Predictions of a model fitted to DFT for possibly hypothetical materials (not first-principles results).

| crystal | space group | system | functional | remark | result |
|---|---|---|---|---|---|
| Pd₂Hg₃ | I4/mmm, No. 139 | - | ML-r2SCAN+rVV10 | - | magnetization M 0.000 μB/atom |
| YbNiGe₂ | Immm, No. 71 | - | ML-r2SCAN | - | ρ0λ along the best axis 12.8 ×10⁻¹⁶ Ω m² |
| Ba4Li4As3P3 | C2/m | - | ML-r2SCAN+rVV10 | - | vibrational free energy at 1000 K -393 meV atom⁻¹ |
| Li₆La₂Y₆TeS₁₄ | P6₃mc, No. 186 | - | ML-r2SCAN | - | vibrational free energy at 50 K 38.0 meV atom⁻¹ |
| CaSO4 | P21/c | - | ML-r2SCAN | - | vibrational free energy at 200 K 80.4 meV atom⁻¹ |
| Ag₂Se | Cmcm, No. 63 | - | ML-r2SCAN | - | Debye characteristic temperature 146 K |
| TiZn4NiIr4 | P63/mmc | - | ML-r2SCAN | - | charge-current spin polarization Pj 9 % |
| CrF5 | Pbcm | - | ML-r2SCAN+U+rVV10 and HSE06 | - | ionic contribution to the dielectric constant 2.44 |
| Au₂AgSn | P4/mmm, No. 123 | - | ML-r2SCAN | - | 550 nm reflectance 72.1 % |
| Ir₁₁Si₅ | Amm2, No. 38 | - | ML-r2SCAN | - | Young's modulus E 300 GPa |
| La3Mg3Ir2Fe | P-62m | - | ML-r2SCAN | - | average speed of sound 2.18 km s⁻¹ |
| Ba₃Fe₂S₈ | Iba2, No. 45 | - | ML-r2SCAN+U | - | largest local spin moment inside an integration sphere 3.08 μB |
| BiB3S6 | R-3m | interstitial H | ML-DD-RSH-CAM | further charges may be stable | trap depth Ec − Et (0/1+) 0.83 eV |
| Y₃Zn₃ReGe₄ | C2/m, No. 12 | - | ML-r2SCAN | - | ρλ along the worst axis 48.5 ×10⁻¹⁶ Ω m² |
| TaF₆Au₅ | Cmmm, No. 65 | - | ML-r2SCAN | - | ratio of absorption cross-section to particle volume for a small sphere suspended in water at wavelengths of 400 to 700 nm 27.2 μm²/μm³ |
| Hg₃SbS₄Cl | P6₃mc, No. 186 | calculated at 300 K | ML-r2SCAN+rVV10 | - | median free path of the heat carriers 16.0 nm |